Predictions of a model fitted to DFT for real and hypothetical materials (not calculations).

[ML-r2SCAN meta-GGA] tetragonal Yb₄VP₃O₁₆ (No. 125), T = 300 K: percentage of lattice thermal conductivity from wave-like tunnelling = 13.4
[ML-r2SCAN meta-GGA] Ag6In (P-3m1): density of states at the Fermi energy = 0.273 per eV per atom
[ML-r2SCAN meta-GGA] hexagonal HoTeF (No. 187) (remark: 4f levels left out): predicted E_gap with SO coupling = 0.61 eV
[ML-r2SCAN meta-GGA] monoclinic samarium orthoantimonate (SmSbO₄) (No. 15): highest infrared intensity among the vibrational modes = 823 km/mol
[ML-r2SCAN meta-GGA] V15MnC16 (Im-3m): density of states at the Fermi energy = 0.485 per eV per atom
[ML-r2SCAN+rVV10] rhombohedral Ba-Co-Bi-Pd compound Ba₆Co₅Bi₁₂Pd₄ (No. 166): DOS(E_F) = 0.402 per eV per atom
[ML-r2SCAN, of the electrons alone, at long wavelengths] rhombohedral Sr₂Be₂Al₂O₇ (strontium beryllium aluminum oxide) (No. 166): RI = 1.67
[ML-r2SCAN meta-GGA] monoclinic Hf₃MgZr₃Co₂Cu (No. 8): elastic constant C12 = 80 GPa
[ML-r2SCAN meta-GGA] tetragonal Hf-Ga-Al compound HfGaAl₂ (No. 123): reflectivity at 450 nm = 51.3 %
[ML-HSE06 hybrid DFT] tetragonal Cs₃CdBr₅ (cesium cadmium bromide) (No. 140): electronic polarizability α_e = 32.0 Å³ per formula unit
[ML-r2SCAN meta-GGA] orthorhombic Ca-Ga-Sn compound Ca₃GaSn₆ (No. 65): imaginary part of the interband dielectric function at 5 eV = 5.16
[ML-r2SCAN meta-GGA] (112) tetragonal Ga₉BiTe₃S₇ surface (No. 111): mean of the two principal surface stresses (tension positive) = 0.50 N/m